| Formula | Space group | Functional | Interband ε2 (2 eV) |
|---|---|---|---|
| CaPd3Ga | Imma | ML-DFT-r2SCAN | 17.7 |